Estimates, from a fitted model

// Na0.4Ag0.6Cl: ML-estimated electronic permittivity is 2.76

// Sr2MgTa4Pb3O16: ML-estimated electronic permittivity is 4.86